Machine-learning estimates, not calculations

* P4/mmm CoPt(100) on R3m InGaZnO4(11-20): ML-estimated r2SCAN+rVV10 (remark: this method failed a lab check: work of separation) ideal work of separation (W_sep) 1.92 J/m^2
* P63mc MoN(10-10) on Cmcm KCuO2(010): ML-estimated r2SCAN+rVV10 (remark: this method failed a lab check: work of separation) ideal work of separation (W_sep) 0.38 J/m^2